Estimates, from a fitted model

# ML-estimated Young's modulus [GPa]; ML-estimated bulk modulus K [GPa]; ML-estimated enthalpy of formation from the elements [eV/atom]
V0.885Bi0.1008Y0.0112O0.0018, 160 150 -0.08
Ti0.91W0.09C, 477 250 -0.93
Mn23Mg6, 145 90 -0.02
Ti0.75W0.25C, 509 280 -0.82
La2Er2Lu2Si6O21, 159 150 -3.56
Pr1.8La0.2O3, 132 130 -3.73
Bi3MoO7, 85 56 -1.55
OC0.182Lu0.728, 179 150 -3.34
Ir0.97Cr0.03C (Fm-3m), 300 300 0.22
Ti0.68V0.32C, 478 250 -0.84
CaCo1.8Ni0.2P2, 166 80 -0.86
Si2Mn2Ir, 224 170 -0.46
MgZr2O5, 212 160 -3.62
Na2MgGe, 42.1 30 -0.27
Co6Si (R-3m), 227 200 -0.17
BaMnSi, 52 31 -0.38
HfTi4NO4, 272 200 -2.68
Ti0.54V0.46C, 478 260 -0.78
CsAlSe3, 19.1 14 -1.11
LiYCl4, 29.5 29 -2.45
FeLi2N3Sr, 101 72 -0.66
Zr2.22Ni2Sn0.78, 173 150 -0.61
Zr4As2.8P0.2, 180 130 -1.23
Ta5SiB2, 411 260 -0.68